Machine-learning estimates for possibly hypothetical materials (not simulated directly)

ML-r2SCAN predicts that Al in dilute solid solution in hafnium metal in P6$_{3}$/mmc, #194 has a solution enthalpy referenced to the pure solute element of -0.6 eV.
ML-r2SCAN predicts that one indium and one magnesium atom with their lattice sites swapped in MgNi$_{2}$In in Fm$\bar{3}$m, #225 (charge: 0) has an energy required to interchange two atoms on nearby lattice sites of 0.4 eV.
ML-DD-RSH-CAM gives Pd on Zn's site in K3Zn2HF6 in P-1 (remark: further charges may be stable) a (0/-) level relative to the valence band maximum of 6.4 eV.
ML-r2SCAN predicts that melt-quenched amorphous Si$_{0.73}$Sc$_{0.27}$O$_{1.624}$N$_{0.161}$ (remark: a learned potential made the glass) has an estimated band gap including tail states of 3.7 eV.